Machine-learning estimates, not calculations

Q: What does ML-estimated r2SCAN+rVV10 give for Fm-3m PrH2(110) on P4/mmm CuAu(110)?
A: The work of separation per unit area is 1.88 J m-2.

Q: What does ML-estimated r2SCAN+rVV10 give for ScN(100) covered by Nb(111) (remark: this method failed a lab check: work of separation)?
A: The work of separation per unit area is 2.4 J m-2.

Q: What does ML-estimated r2SCAN+rVV10 give for Y3TaO7(110) covered by ZrSe2(0001)?
A: The work of separation per unit area is 0.49 J m-2.

Task: estimate the ML-estimated r2SCAN+rVV10 result for Gd3NbO7(010) covered by ScGe2(010) (remark: this method failed a lab check: work of separation).
Answer: work of separation per unit area 1.15 J m-2

Q: What does ML-estimated r2SCAN+rVV10 give for Na(110) in contact with Mo-terminated cubic perovskite-structured SrMoO3(001) (remark: this method has passed no lab check, and failed one on pairs that react)?
A: The interface separation energy is 0.91 J m-2.

Task: estimate the ML-estimated r2SCAN+rVV10 result for I4/mcm W5Si3(100) on Pm-3m Po(100).
Answer: work of separation per unit area 1.61 J m-2

Task: estimate the ML-estimated r2SCAN+rVV10 result for CdO(100) covered by CaF2(111).
Answer: work of separation per unit area 0.65 J m-2

Q: What does ML-estimated r2SCAN+rVV10 give for CuScS2(11-20) covered by FeSi(100)?
A: The work of separation per unit area is 2.04 J m-2.

Q: What does ML-estimated r2SCAN+rVV10 give for SnS2(0001) covered by Zn2SnO4(101) [spinel (111)]?
A: The work of separation per unit area is 0.46 J m-2.

Q: What does ML-estimated r2SCAN+rVV10 give for ScAuSn(110) covered by ScGe(010) (remark: this method failed a lab check: work of separation)?
A: The work of separation per unit area is 1.89 J m-2.

Q: What does ML-estimated r2SCAN+rVV10 give for P63/mmc La(0001) on Fm-3m NaH(100) (remark: this method failed a lab check: work of separation)?
A: The work of separation per unit area is 0.73 J m-2.

Q: What does ML-estimated r2SCAN+rVV10 give for Ti5Si3(10-10) covered by ZrSi2(001)?
A: The work of separation per unit area is 3.84 J m-2.

Task: estimate the ML-estimated r2SCAN+rVV10 result for hexagonal GaN(11-20) covered by CaHI(001).
Answer: work of separation per unit area 0.27 J m-2

Task: estimate the ML-estimated r2SCAN+rVV10 result for Cs2GeF6(110) covered by TaB2(10-11) (remark: this method failed a lab check: work of separation).
Answer: work of separation per unit area 0.66 J m-2

Q: What does ML-estimated r2SCAN+rVV10 give for R-3m CuCrO2(1-102) on F-43m CdTe(100)?
A: The work of separation per unit area is 0.51 J m-2.

Q: What does ML-estimated r2SCAN+rVV10 give for Imma Zn2SnO4(100) [spinel (110)] on P21/m ZrS3(001)?
A: The work of separation per unit area is 0.45 J m-2.

Task: estimate the ML-estimated r2SCAN+rVV10 result for TiIr3(110) covered by Ni2Si(100).
Answer: work of separation per unit area 5.15 J m-2

Task: estimate the ML-estimated r2SCAN+rVV10 result for CaNb2O6(100) covered by Tl(10-10) (remark: this method failed a lab check: work of separation).
Answer: work of separation per unit area 0.71 J m-2

Task: estimate the ML-estimated r2SCAN+rVV10 result for SrAs(10-10) covered by NiO(100).
Answer: work of separation per unit area 0.99 J m-2

Task: estimate the ML-estimated r2SCAN+rVV10 result for K3As(0001) covered by Ni3Si(111) (remark: this method failed a lab check: work of separation).
Answer: work of separation per unit area 0.87 J m-2

Task: estimate the ML-estimated r2SCAN+rVV10 result for In6S7(001) covered by Sr2Si(010).
Answer: work of separation per unit area 1.63 J m-2

Task: estimate the ML-estimated r2SCAN+rVV10 result for Fm-3m Li2S(110) on Fm-3m CaO(100).
Answer: work of separation per unit area 0.5 J m-2

Q: What does ML-estimated r2SCAN+rVV10 give for CuZn(110) in contact with FeB-structured TiSi(001) (remark: this method has passed no lab check, and failed one on pairs that react)?
A: The interface separation energy is 2.74 J m-2.

Q: What does ML-estimated r2SCAN+rVV10 give for Nb2GaC(0001) covered by PdSb2(111)?
A: The work of separation per unit area is 3.36 J m-2.

Task: estimate the ML-estimated r2SCAN+rVV10 result for MnPS3(001) covered by GaSb(110).
Answer: work of separation per unit area 0.21 J m-2

Q: What does ML-estimated r2SCAN+rVV10 give for Ag(110) covered by YB4(100)?
A: The work of separation per unit area is 2.33 J m-2.

Q: What does ML-estimated r2SCAN+rVV10 give for TiAl(101) in contact with rutile-structured SnO2(101) (remark: this method failed a lab check: a work of adhesion's change between two substrates)?
A: The interface separation energy is 4.56 J m-2.

Q: What does ML-estimated r2SCAN+rVV10 give for GaP(110) covered by YRh2(100) (remark: this method failed a lab check: work of separation)?
A: The work of separation per unit area is 2.29 J m-2.

Q: What does ML-estimated r2SCAN+rVV10 give for Ru(0001) in contact with molybdenum disilicide-structured MoSi2(110) (remark: this method has passed no lab check, and failed one on pairs that react)?
A: The interface separation energy is 4.84 J m-2.

Q: What does ML-estimated r2SCAN+rVV10 give for PdSi(011) covered by V(111)?
A: The work of separation per unit area is 4.7 J m-2.

Task: estimate the ML-estimated r2SCAN+rVV10 result for As2Te3(201) covered by Ta(110) (remark: this method failed a lab check: work of separation).
Answer: work of separation per unit area 2.95 J m-2

Task: estimate the ML-estimated r2SCAN+rVV10 result for Pm-3m FeNi3(111) on Pmmn TaNi3(001).
Answer: work of separation per unit area 4.79 J m-2